Estimated by a model fitted to DFT

diamond-cubic Si [Fd3̄m, No. 227], V_Si-mediated H_Si diffusion, 1+ charge state by ML-estimated r²SCAN => migration barrier 1.65 eV
rutile TiO₂ [P4₂/mnm, No. 136], V_Ti-mediated P_Ti diffusion, 3- charge state by ML-predicted r²SCAN => migration barrier 1.96 eV
ZrSiO4 [I41/amd], In migration by the interstitial mechanism, zircon-type, charge +3 by ML-r²SCAN => migration barrier 0.36 eV
zinc-blende AlAs [F4̄3m, No. 216], interstitial Zr (Zrᵢ) diffusion, 1+ charge state by surrogate HSE06 => migration barrier 2.24 eV
zinc-blende GaP [F4̄3m, No. 216], interstitial Ta (Taᵢ) diffusion, 1+ charge state by ML-estimated HSE06 => migration barrier 1.45 eV
ZrO2 [P42/nmc], Ca migration by the vacancy mechanism, tetragonal, on Zr's site, paired with a vacancy of Zr, charge -6 by ML-estimated HSE06 => migration barrier 2.93 eV
zinc-blende BAs [F4̄3m, No. 216], V_B-mediated Mn_B diffusion, 1+ charge state by ML-r²SCAN => migration barrier 4 eV
rhombohedral LaAlO₃ [R3̄c, No. 167], interstitial Pt (Ptᵢ) diffusion, neutral charge state by ML-estimated r²SCAN => migration barrier 1.61 eV
AlN [P63mc], Ga migration by the vacancy mechanism, wurtzite, on N's site, paired with a vacancy of N, charge -1 by ML-estimated r²SCAN => migration barrier 4.79 eV
InP [F-43m], Te migration by the vacancy mechanism, zinc-blende, on P's site, paired with a vacancy of P, charge +2 by ML-predicted HSE06 => migration barrier 2.62 eV
4H-SiC [P6₃mc, No. 186], V_Si-mediated Re_Si diffusion, 2+ charge state by ML-HSE06 => migration barrier 5.16 eV
fluorite-type CaF₂ [Fm3̄m, No. 225], V_Ca-mediated Sn_Ca diffusion, neutral charge state by ML-estimated HSE06 => migration barrier 2.35 eV
bixbyite Y₂O₃ [Ia3̄, No. 206], interstitial S (Sᵢ) diffusion, neutral charge state by ML-estimated r²SCAN => migration barrier 1.37 eV
ZnSe [F-43m], P migration by the interstitial mechanism, zinc-blende, charge +5 by ML-estimated r²SCAN => migration barrier 2.28 eV
CdTe [F-43m], Sb migration by the interstitial mechanism, zinc-blende, charge +1 by ML-HSE06 => migration barrier 0.69 eV
GaAs [F-43m], Ta migration by the interstitial mechanism, zinc-blende, charge 0 by ML-HSE06 => migration barrier 1.69 eV
diamond-cubic C [Fd3̄m, No. 227], interstitial Cd (Cdᵢ) diffusion, neutral charge state by ML-predicted HSE06 => migration barrier 4.49 eV
wurtzite GaN [P6₃mc, No. 186], interstitial Bi (Biᵢ) diffusion, 3+ charge state by ML-estimated HSE06 => migration barrier 1.61 eV
β-Si₃N₄ [P6₃/m, No. 176], interstitial Ga (Gaᵢ) diffusion, neutral charge state by ML-estimated HSE06 => migration barrier 0.24 eV
bixbyite Sc₂O₃ [Ia3̄, No. 206], interstitial N (Nᵢ) diffusion, 1- charge state by surrogate r²SCAN => migration barrier 1.45 eV